Estimates from a network trained on simulations for materials that may not exist:

compound & method & remark & result \\
\hline
4H SiC(112̄0)/tetragonal SrO₂(001) heterojunction & ML-r2SCAN+rVV10 with HSE06 band edges & - & valence band offset Ev(SiC) − Ev(SrO₂) 1.0 eV \\
orthorhombic MoO₃(100)/orthorhombic AlGaN₂(100) [wurtzite (11-20)] heterojunction & ML-r2SCAN+rVV10 with HSE06 band edges & - & valence band offset Ev(MoO₃) − Ev(AlGaN₂) -1.9 eV \\
cubic Na₂S(111)/cubic InN(110) heterojunction & ML-r2SCAN+rVV10 with HSE06 band edges & - & valence band offset Ev(Na₂S) − Ev(InN) -1.1 eV \\
tetragonal AgInSe₂(101)/rhombohedral double perovskite Ba₂BiSbO₆(101̄4) heterojunction & ML-r2SCAN+rVV10 with HSE06 band edges & - & valence band offset Ev(AgInSe₂) − Ev(Ba₂BiSbO₆) 0.7 eV \\
monoclinic HgCdO₂(100)/cubic PbTe(110) heterojunction & ML-r2SCAN+rVV10 with HSE06 band edges & - & valence band offset Ev(HgCdO₂) − Ev(PbTe) -1.7 eV \\
orthorhombic CsO(011)/tetragonal AlGaAs₂(112) [zincblende (110)] heterojunction & ML-r2SCAN+rVV10 with HSE06 band edges & - & valence band offset Ev(CsO) − Ev(AlGaAs₂) 0.7 eV \\
tetragonal BaWO₄(101)/rhombohedral TlBiS₂(0001) heterojunction & ML-r2SCAN+rVV10 with HSE06 band edges & - & valence band offset Ev(BaWO₄) − Ev(TlBiS₂) -3.1 eV \\
trigonal Nd₂O₂Se(0001)/cubic CuBr(110) heterojunction & ML-r2SCAN+rVV10 with HSE06 band edges & 4f levels left out & valence band offset Ev(Nd₂O₂Se) − Ev(CuBr) -0.1 eV \\
SiC(100) (F4̄3m)/tetragonal Ba₂ZnN₂(001) heterojunction & ML-r2SCAN+rVV10 with HSE06 band edges & - & valence band offset Ev(SiC) − Ev(Ba₂ZnN₂) -1.1 eV \\
hexagonal WS₂(0001)/rhombohedral GeSb₂Te₄(0001) heterojunction & ML-r2SCAN+rVV10 with HSE06 band edges & - & valence band offset Ev(WS₂) − Ev(GeSb₂Te₄) -0.7 eV \\
Pnma BaCO3(001) on R-3m NaLuS2(0001) & ML-r2SCAN+rVV10 with HSE06 band edges & - & valence band offset Ev(BaCO₃) − Ev(NaLuS₂) -1.7 eV \\
trigonal ZrS₂(0001)/monoclinic BiScO₃(010) heterojunction & ML-r2SCAN+rVV10 with HSE06 band edges & - & valence band offset Ev(ZrS₂) − Ev(BiScO₃) 0.4 eV \\